Surrogate-model predictions for possibly hypothetical materials (not simulated directly).

Sr2Mg2As2O in P-1, triclinic by ML-DFT (r2SCAN) -> electron band mass 0.35 mₑ
InZrF7 in P-1 by ML-DFT (r2SCAN) -> electron band mass 0.94 mₑ
Na2Ba2Si3O9 in Pnma, orthorhombic by ML-DFT (r2SCAN) -> electron band mass 0.48 mₑ
Cs2KSbF6 in I4/m, tetragonal by ML-DFT (r2SCAN) -> electron band mass 1.66 mₑ
FrK4Pu2InCl12 in P-1, triclinic by ML-r2SCAN+U+rVV10 -> electron band mass 37 mₑ
SrAc2SiB2O9 in R-3, rhombohedral by ML-DFT (r2SCAN) -> electron band mass 0.63 mₑ
Mn2AuBr7 in P-1, triclinic by ML-r2SCAN+rVV10 -> electron band mass 1.67 mₑ
Cs4AsCl in C2/c, monoclinic by ML-r2SCAN+rVV10 -> electron band mass 0.30 mₑ
CH5Br7Sb3 in C2/c, monoclinic by ML-r2SCAN+rVV10 -> electron band mass 0.76 mₑ
Sr3GeO4(O2) in Pbcn, orthorhombic by ML-DFT (r2SCAN) -> electron band mass 0.58 mₑ
GaSnO2F in P4mm, tetragonal by ML-DFT (r2SCAN) -> electron band mass 0.45 mₑ
Ba3Ga2N4 in C2/c, monoclinic by ML-DFT (r2SCAN) -> electron band mass 0.61 mₑ
K15RbTe3Os2O18 in P-3, trigonal by ML-DFT (r2SCAN) -> electron band mass 7.7 mₑ
C14H18Br2N2Te2 in P-1, triclinic by ML-r2SCAN+rVV10 -> electron band mass 2.9 mₑ
RbBaLa(BO3)2 in R3m by ML-DFT (r2SCAN) -> electron band mass 0.67 mₑ
KCIO6 in P312, trigonal by ML-DFT (r2SCAN) -> electron band mass 1.05 mₑ
Na2Nd2Cd2Te3S3 in P-4, tetragonal by ML-r2SCAN+rVV10 -> electron band mass 0.56 mₑ
In2CS4 in Cccm, orthorhombic by ML-DFT (r2SCAN) -> electron band mass 0.44 mₑ
AgHg2GaO4 in P-62m by ML-HSE06 with spin–orbit coupling -> electron band mass 0.40 mₑ
SrZnAl2S5 in I4/mcm, tetragonal by ML-DFT (r2SCAN) -> electron band mass 0.50 mₑ
PtSeO5 in C2/c, monoclinic by ML-DFT (r2SCAN) -> electron band mass 0.93 mₑ
Sr3Mg5Si8O24 in P1 by ML-DFT (r2SCAN) -> electron band mass 0.48 mₑ
LiAg3Au4I8Cl8 in R-3m, rhombohedral by ML-r2SCAN+rVV10 -> electron band mass 0.70 mₑ
Y6CdTcSi8O28 in P1, triclinic by ML-DFT (r2SCAN) -> electron band mass 26.6 mₑ